Machine-learning estimates, not calculations

We ran ML-estimated hybrid DFT (HSE06) on the Li–H complex (Li_{i}–H_{i}) in monoclinic hafnia and found that its binding energy (positive if they attract) (Fermi level at the conduction band's bottom) is 0.06 eV.

We ran surrogate hybrid DFT (HSE06) on the Cu–Cu complex (Cu_{i}–Cu_{i}) in diamond cubic silicon and found that its binding energy (positive if they attract) (Fermi level at mid-gap) is -0.19 eV.

When the Be–Al complex (Be_{Si}–Al_{Si}) in 3C-silicon carbide is calculated with ML-predicted hybrid DFT (HSE06), the binding energy (positive if they attract) (between neutral defects) is 0.19 eV.

When Hf on Al's site next to Te on N's site in wurtzite AlN (P63mc) is calculated with ML-estimated hybrid DFT (HSE06), the binding energy (positive if they attract) (Hf_Al(+1) + Te_N(+1) → Hf_Al–Te_N(+2)) is -0.45 eV.

We ran estimated hybrid DFT (HSE06) on Hf on Ge's site next to W on Ge's site in rutile GeO2 (P42/mnm) and found that its binding energy (positive if they attract) (Hf_Ge(0) + W_Ge(+2) → Hf_Ge–W_Ge(+2)) is 0.19 eV.

We ran ML-estimated hybrid DFT (HSE06) on the K–Sr complex (K_{i}–Sr_{Al}) in alpha-aluminum oxide (R-3c) and found that its binding energy (positive if they attract) (between neutral defects) is 7.61 eV.

When K on B's site next to a vacancy of B in cubic BAs (F-43m) is calculated with ML-hybrid DFT (HSE06), the binding energy (positive if they attract) (K_B(-1) + v_B(-1) → K_B–v_B(-2)) is 1.68 eV.

We ran ML-hybrid DFT (HSE06) on the Zn–Ca complex (Zn_{In}–Ca_{In}) in bixbyite indium(III) oxide and found that its binding energy (positive if they attract) (Ca_In(0) + Zn_In(+1) → Ca_In–Zn_In(+1)) is 1.09 eV.

When the K–Sb complex (K_{i}–Sb_{Ge}) in diamond-cubic germanium is calculated with estimated hybrid DFT (HSE06), the binding energy (positive if they attract) (Sb_Ge(+1) + K_i(+1) → Sb_Ge–K_i(+2)) is -0.25 eV.

We ran ML-estimated hybrid DFT (HSE06) on the vacancy–Si complex (V_{Ga}–Si_{Ga}) in wurtzite gallium nitride and found that its binding energy (positive if they attract) (Si_Ga(+1) + v_Ga(-3) → Si_Ga–v_Ga(-2)) is 1.57 eV.

We ran ML-predicted hybrid DFT (HSE06) on the Re–Pt complex (Re_{Ge}–Pt_{Si}) in zincblende Si0.5Ge0.5 (F-43m) (ordered alloy structure) and found that its binding energy (positive if they attract) (Pt_Si(0) + Re_Ge(+1) → Pt_Si–Re_Ge(+1)) is 1.38 eV.

We ran ML-hybrid DFT (HSE06) on W on In's site next to W on In's site in InGaZnO4 (P2/m) (an ordered alloy) and found that its binding energy (positive if they attract) (W_In(+1) + W_In(+1) → W_In–W_In(+2)) is -0.06 eV.